Compound  Space group  Functional  Resistivity times mean free path [×10⁻¹⁶ Ω m²]
NbInB  No. 63  ML-r2SCAN  14.8
Sr3In2Al  P21/c  ML-r2SCAN  47.2